Estimated by a model fitted to DFT

Calculations on Cmcm KCuO2(110) on R-3m B6As(01-12) with ML-r²SCAN+rVV10 yield an interfacial work of separation of 2.2 J/m2.

With ML-r²SCAN+rVV10, we obtain for Pnma SrHfO3(001) on P42/mnm SnO2(110) an interfacial work of separation of 1.3 J/m2.

Calculations on the Ca3BiN (110)/trigonal SiO2 (10-11) interface with ML-r²SCAN+rVV10 yield an interfacial work of separation of 2.3 J/m2.

Calculations on the Ba2ZnSb2 (010)/CuBS2 (101) interface with ML-r²SCAN+rVV10 yield an interfacial work of separation of 1.1 J/m2.

With ML-r²SCAN+rVV10, we obtain for the Ru (10-11)/CsS (011) interface (remark: this method failed a lab check: work of separation) an interfacial work of separation of 1.6 J/m2.

With ML-r²SCAN+rVV10, we obtain for the NiMnSb (110)/TcP3 (100) interface (remark: this method failed a lab check: work of separation) an interfacial work of separation of 2 J/m2.

Calculations on the tetragonal ZrO2 (001)/Sr3Ti2O7 (001) interface with ML-r²SCAN+rVV10 yield an interfacial work of separation of 0.9 J/m2.

With ML-r²SCAN+rVV10, we obtain for the Sc2Si2O7 (110)/La (111) interface (remark: this method failed a lab check: a work of adhesion's change between two substrates) an interfacial work of separation of 1.2 J/m2.